Neural-network predictions for known or invented materials (not simulated directly):

Calculations on amorphous 46.2ZrO₂·46.2SiO₂·7.5Nb₂O₅ with ML-r2SCAN with HSE06's shift (remark: a learned potential made the glass; this method failed a lab check) yield an estimated Tauc gap of 4.74 eV.

With ML-DFT-r2SCAN, we obtain for the ReSi/AlN(0001̄) metal-semiconductor junction an interface energy of 2.26 J/m².